Estimates, from a fitted model

For each compound: ML-estimated electronic permittivity; ML-estimated nanoindentation hardness [GPa]; ML-estimated bulk modulus B [GPa]
BaCeAgTe3: 7.7 1.42 34
Si0.97Ge0.03: 11.8 9.7 90
Sn<sub>1.02</sub>Ge<sub>0.94</sub>S<sub>2.93</sub>Se<sub>0.085</sub>Te<sub>0.015</sub>: 7.4 1.29 20
ordered In<sub>0.875</sub>Ga<sub>0.125</sub>Sb: 15.4 2.77 48
B<sub>5</sub>K<sub>6</sub>La<sub>3</sub>P<sub>10</sub>: 5.8 3.02 28
Zn<sub>2</sub>Ge: 17.8 3.63 71
AsFeS<sub>4</sub>: 8.4 2.50 35
Ca<sub>2</sub>GeS<sub>4</sub> (Pnma, No. 62): 4.48 2.57 44
MnBi0.2Sb1.8Se4: 13.8 0.98 31
Nd<sub>2</sub>NaNCl<sub>4</sub>: 3.68 2.04 41
SnCu<sub>2</sub>MgSe<sub>4</sub>: 7.9 2.29 56
Cd<sub>2</sub>FeS<sub>4</sub>: 6.9 2.00 46
ZnTeO<sub>4</sub>: 3.92 7.4 160
HoNbB<sub>4</sub>PbO<sub>11</sub>: 3.59 6.9 90